Surrogate-model predictions

crystal & method & remark & work of separation W$_{sep}$ [J m⁻²] \\
\hline
LaCuO$_{3}$(01-12) [R-3c] covered by HfIr$_{3}$(100) [Pm-3m] & ML-predicted r²SCAN+rVV10 & - & 6.21 \\
HfO$_{2}$(111) [P2$_{1}$/c] covered by MgGeO$_{3}$(110) [C2/c] & ML-predicted r²SCAN+rVV10 & - & 1.24 \\
BAsO$_{4}$(100) [I-4] covered by Hf$_{3}$AlN(010) [Cmcm] & ML-predicted r²SCAN+rVV10 & this method failed a lab check: work of separation & 3.97 \\
Ca(001)/Si$_{2}$N$_{2}$O(010) (sinoite type) stack & ML-predicted r²SCAN+rVV10 & this method failed its lab check & 2.39 \\